Rough figures, taken from calculations and perturbed at random

[approximate hybrid DFT (HSE06)] ferroelectric orthorhombic HfO2, Ta_Hf–H_i complex (remark: some electrons of Ta_Hf–H_i(-5) may be the host's own; some electrons of Ta_Hf(-4) may be the host's own): complex binding energy (isolated defects minus complex) for Ta_Hf^{4-} + H_i^{1-} ⇌ (Ta_Hf–H_i)^{5-} = 0.34 eV
[approximate hybrid DFT (HSE06)] MgO, Ti_Mg–H_i complex: complex binding energy (isolated defects minus complex) for Ti_Mg^{0} + H_i^{1-} ⇌ (Ti_Mg–H_i)^{1-} = 0.31 eV
[approximate hybrid DFT (HSE06)] GaN, C_Ga–Sc_Ga complex: complex binding energy (isolated defects minus complex) for C_Ga^{1+} + Sc_Ga^{0} ⇌ (C_Ga–Sc_Ga)^{1+} = -0.03 eV
[approximate hybrid DFT (HSE06)] 4H-SiC, N_C–S_C complex: complex binding energy (isolated defects minus complex) for N_C^{1+} + S_C^{2+} ⇌ (N_C–S_C)^{3+} = -1.1 eV
[approximate hybrid DFT (HSE06)] AlN, C_N–Zr_Al complex: complex binding energy (isolated defects minus complex) for C_N^{1+} + Zr_Al^{1+} + h⁺ ⇌ (C_N–Zr_Al)^{3+} = -0.48 eV
[approximate hybrid DFT (HSE06)] alpha-Al2O3, Mg_Al–Y_Al complex: complex binding energy (isolated defects minus complex) for Mg_Al^{1+} + Y_Al^{1+} ⇌ (Mg_Al–Y_Al)^{2+} = 0.38 eV
[approximate hybrid DFT (HSE06)] diamond cubic Si (Fd-3m), B on Si's site next to interstitial Ni: complex binding energy (isolated defects minus complex) for B_Si^{1-} + Ni_i^{0} + h⁺ ⇌ (B_Si–Ni_i)^{0} = 0.63 eV
[approximate hybrid DFT (HSE06)] zircon (ZrSiO4), Al_Si–La_Zr complex (remark: Al_Si–La_Zr(+2) can rearrange into a lower defect; the host may rearrange around Al_Si–La_Zr(+2)): complex binding energy (isolated defects minus complex) for Fermi level at the valence band maximum = 0.65 eV
[approximate hybrid DFT (HSE06)] alpha-quartz SiO2 (P3221), B on Si's site next to B on Si's site: complex binding energy (isolated defects minus complex) for Fermi level in the middle of the gap = -1.13 eV
[approximate hybrid DFT (HSE06)] monoclinic Ga2O3, Zr_Ga–v_Ga complex (remark: the host may rearrange around Zr_Ga–v_Ga(+1); Zr_Ga–v_Ga can rearrange into a lower defect; v_Ga can rearrange into a lower defect): complex binding energy (isolated defects minus complex) for Zr_Ga^{1+} + v_Ga^{0} ⇌ (Zr_Ga–v_Ga)^{1+} = 1.18 eV
[approximate hybrid DFT (HSE06)] ZrHfO4 (Pc), H_i–H_i complex, chemically ordered alloy: complex binding energy (isolated defects minus complex) for H_i^{1+} + H_i^{1+} ⇌ (H_i–H_i)^{2+} = 0.14 eV
[approximate hybrid DFT (HSE06)] AlAs, Si_Al–v_As complex (remark: Si_Al–v_As can rearrange into a lower defect): complex binding energy (isolated defects minus complex) for Si_Al^{1+} + v_As^{1-} + e⁻ ⇌ (Si_Al–v_As)^{1-} = 1.09 eV
[approximate hybrid DFT (HSE06)] HfSiO4 (I41/amd), Y_Hf–H_i complex: complex binding energy (isolated defects minus complex) for Y_Hf^{0} + H_i^{1+} ⇌ (Y_Hf–H_i)^{1+} = 0.33 eV
[approximate hybrid DFT (HSE06)] hexagonal La2O3 (P-3m1), Si on La's site next to a vacancy of O: complex binding energy (isolated defects minus complex) for Si_La^{1+} + v_O^{1+} ⇌ (Si_La–v_O)^{2+} = -0.02 eV